Surrogate-model predictions

tetragonal CuMnAs(100) deposited on tetragonal Pt2Si(112) by ML-predicted r2SCAN+rVV10 -> work of interfacial separation 2.54 J/m^2
cubic Co2FeAl(100) deposited on cubic Ta(111) by ML-predicted r2SCAN+rVV10 -> work of interfacial separation 4.75 J/m^2
orthorhombic TlI(010) deposited on monoclinic HfS3(001) by ML-predicted r2SCAN+rVV10 -> work of interfacial separation 0.28 J/m^2
orthorhombic BaI2(101) deposited on rhombohedral MgPdF6(01-12) by ML-predicted r2SCAN+rVV10 -> work of interfacial separation 0.71 J/m^2
orthorhombic Sr2GeSe4(010) deposited on orthorhombic K2S3(100) by ML-predicted r2SCAN+rVV10 -> work of interfacial separation 0.76 J/m^2
cubic GaAs(100) deposited on cubic SiGe(110) by ML-predicted r2SCAN+rVV10 -> work of interfacial separation 2.19 J/m^2
tetragonal TaP(103) deposited on monoclinic HfO2(10-1) by ML-predicted r2SCAN+rVV10 (remark: this method failed a lab check: work of separation) -> work of interfacial separation 1.07 J/m^2
rhombohedral Y2C(0001) deposited on cubic DyH2(110) by ML-predicted r2SCAN+rVV10 -> work of interfacial separation 1.34 J/m^2
La-ended La2SiO5(010)–Sb(0001) interface by ML-predicted r2SCAN+rVV10 (remark: this method failed a lab check: a work of adhesion's change between two substrates) -> work of separation (WoS) 0.41 J/m^2
Sr(111) on NiSi(111) (MnP structure) by ML-predicted r2SCAN+rVV10 (remark: this method has passed no lab check, and failed one on pairs that react) -> work of separation (WoS) 2 J/m^2
cubic YRh2(100) deposited on tetragonal Hf2Si(101) by ML-predicted r2SCAN+rVV10 -> work of interfacial separation 4.18 J/m^2
I4/mmm In(001) on Pm-3m Pd3Sn(111) by ML-predicted r2SCAN+rVV10 -> work of interfacial separation 2.32 J/m^2